Machine-learning estimates, not calculations

| Compound | Theory | Remark | Ideal work of separation (W_sep) [J/m²] |
|---|---|---|---|
| hexagonal Co (0001) on TaN (11-20) (P-62m) | ML-r2SCAN+rVV10 | - | 3 |
| NbIr (101) on LuNbO4 (110) | ML-r2SCAN+rVV10 | this method failed a lab check: work of separation | 2 |